ML-r²SCAN predicts that the (001) surface of LiAlSn2F12 (P-1) has a surface energy of 0.39 J/m².

ML-HSE06 + spin-orbit coupling predicts that In0.3125Ga0.6875As0.125Sb0.875/Hg0.125Zn0.875S0.375Te0.625 on InP(001) (remark: this method failed a lab check) has an electron barrier from the first layer into the second of 0.09 eV.

ML-HSE06 gives Ba5As2O8 (Pmn21) an estimated band gap of 3.91 eV.

ML-HSE06 gives amorphous Si23As10Te67 (at.%) (remark: a learned potential made the glass) an estimated gap without tail states of 1.60 eV.